compound, space group, functional, remark, result
NaCuW2S4, "P3m1, No. 156", ML-r²SCAN, -, shear modulus 44.8 GPa
Ag3Ir on top of Al2O3, -, ML-r²SCAN, a learned potential made the glass, unrelaxed work of separation 0.61 J m⁻²
Ba3Co2IrO9, "C2/m, No. 12", ML-r2SCAN+U, -, hole effective mass m_h* 6.0 m0
tetragonal Cu2ZnGeTe4 (001)/rhombohedral Al2O3 (11-23), -, ML-r2SCAN+rVV10 with HSE06 band edges, -, VBO (film relative to the substrate) 2.92 eV